Neural-network predictions for materials that may not exist (not calculations)

## cubic Co3PN (space group Pm-3m, No. 221)
ML-DFT (PBEsol) results
intrinsic resistivity at 300 K: 41 μΩ·cm

## trigonal LaZrTc2Ni3Ge4 (space group P-3m1, No. 164)
ML-DFT (PBEsol) results
intrinsic resistivity at 300 K: 64 μΩ·cm

## Mg2ZrNi (space group P4/nmm)
ML-DFT (r2SCAN) results
intrinsic resistivity at 300 K: 21 μΩ·cm

## orthorhombic Sr3Ca3Pd4 (space group Amm2, No. 38)
ML-DFT (r2SCAN) results
intrinsic resistivity at 300 K: 26 μΩ·cm

## orthorhombic Y8Al3Ga9Au4 (space group I2_12_12_1, No. 24)
ML-DFT (r2SCAN) results
intrinsic resistivity at 300 K: 57 μΩ·cm

## rhombohedral HoScSb2 (space group R-3m, No. 166)
ML-DFT (r2SCAN) results
intrinsic resistivity at 300 K: 20 μΩ·cm

## monoclinic Nb2PdTe6 (space group C2/m, No. 12)
ML-DFT (r2SCAN) results
intrinsic resistivity at 300 K: 117 μΩ·cm

## trigonal Sc3OsCu2 (space group P-3m1, No. 164)
ML-DFT (r2SCAN) results
intrinsic resistivity at 300 K: 22 μΩ·cm

## orthorhombic zinc monoarsenide (space group Pnma, No. 62)
ML-DFT (PBEsol) results
intrinsic resistivity at 300 K: 46 μΩ·cm

## CaGa2 (space group Immm)
ML-DFT (r2SCAN) results
intrinsic resistivity at 300 K: 24 μΩ·cm

## orthorhombic LaPtSn2 (space group Cmcm, No. 63)
ML-DFT (r2SCAN) results
intrinsic resistivity at 300 K: 31 μΩ·cm

## cubic Ti3Sn3O (space group Fd-3m, No. 227)
ML-DFT (r2SCAN) results
intrinsic resistivity at 300 K: 151 μΩ·cm